Co2AlB2 (space group I4/mmm, tetragonal) by ML-DFT-r2SCAN → Drude plasma frequency 4.23 eV
Hf2ZrCr3Rh18 (space group P3m1, trigonal) by ML-DFT-r2SCAN → Drude plasma frequency 3.71 eV
Ra4SnBi (space group I41/amd, tetragonal) by ML-DFT-r2SCAN → Drude plasma frequency 1.57 eV
Pt4InP10 (space group R3m) by ML-DFT-r2SCAN → Drude plasma frequency 2.42 eV
FeAgGe (space group Imm2, orthorhombic) by ML-DFT-r2SCAN → Drude plasma frequency 2.95 eV
Y2AlZn (space group P4/mmm, tetragonal) by ML-DFT-r2SCAN → Drude plasma frequency 3.58 eV
Ca4LuN (space group Cmcm, orthorhombic) by ML-r2SCAN+rVV10 → Drude plasma frequency 2.60 eV
NdIr2P2 (space group P4/nmm, tetragonal) by ML-DFT-r2SCAN → Drude plasma frequency 3.65 eV
CaCo2GeP (space group I4mm, tetragonal) by ML-DFT-r2SCAN → Drude plasma frequency 3.81 eV
Co5Ge (space group Cmme, orthorhombic) by ML-DFT-r2SCAN → Drude plasma frequency 4.90 eV
Be6Al3Zn10Pt2 (space group P21/m, monoclinic) by ML-DFT-r2SCAN → Drude plasma frequency 4.54 eV
NbNi2Te3 (space group P21/m, monoclinic) by ML-r2SCAN+rVV10 → Drude plasma frequency 2.02 eV
Zr2MnSi7Ni4Au2 (space group P1) by ML-DFT-r2SCAN → Drude plasma frequency 2.29 eV
Na2Pt3ZnGe4 (space group I4mm, tetragonal) by ML-DFT-r2SCAN → Drude plasma frequency 4.79 eV
Sr2NiRuN (space group Cmcm, orthorhombic) by ML-DFT-r2SCAN → Drude plasma frequency 3.80 eV
Zr8Zn9Cu3Sn4 (space group P6/mmm, hexagonal) by ML-DFT-r2SCAN → Drude plasma frequency 2.28 eV
W3V8Si (space group P3m1, trigonal) by ML-DFT-r2SCAN → Drude plasma frequency 2.82 eV
Ac2Hg2Sn3 (space group Cmmm) by ML-DFT-r2SCAN → Drude plasma frequency 3.87 eV
Ba6AuIn2 (space group P21/c, monoclinic) by ML-DFT-r2SCAN → Drude plasma frequency 1.27 eV
TiV3Ru4 (space group Pmmm, orthorhombic) by ML-DFT-r2SCAN → Drude plasma frequency 4.51 eV
Hf3Rh4P4 (space group Immm, orthorhombic) by ML-DFT-r2SCAN → Drude plasma frequency 2.71 eV
Ca2In2SnRh2C (space group P4, tetragonal) by ML-DFT-r2SCAN → Drude plasma frequency 3.77 eV
Ca5Zn2Ag (space group I4/mcm, tetragonal) by ML-DFT-r2SCAN → Drude plasma frequency 3.07 eV
Sr3Nb8Ni7Mo2Rh (space group I4/m, tetragonal) by ML-DFT-r2SCAN → Drude plasma frequency 2.30 eV
Hf6Sc5Co2BiP2 (space group P21/m, monoclinic) by ML-DFT-r2SCAN → Drude plasma frequency 1.82 eV
NiRu5 (space group Cmmm) by ML-DFT-r2SCAN → Drude plasma frequency 5.45 eV
Cr9C2O4 (space group P-3c1, trigonal) by ML-DFT-r2SCAN → Drude plasma frequency 1.39 eV
Mn2NiAu9 (space group P4/mmm, tetragonal) by ML-DFT-r2SCAN → Drude plasma frequency 5.38 eV
BaAgZn (space group P-6m2, hexagonal) by ML-DFT-r2SCAN → Drude plasma frequency 4.73 eV
LuTi2Ga2 (space group P-3m1, trigonal) by ML-r2SCAN, from the Fermi surface → direction-averaged plasma frequency 2.40 eV
Sc3PtS6 (space group Pnnm, orthorhombic) by ML-r2SCAN+rVV10, from the Fermi surface → direction-averaged plasma frequency 1.76 eV
Y4Nb4GaN7 (space group Pm-3m, cubic) by ML-DFT-r2SCAN → Drude plasma frequency 4.13 eV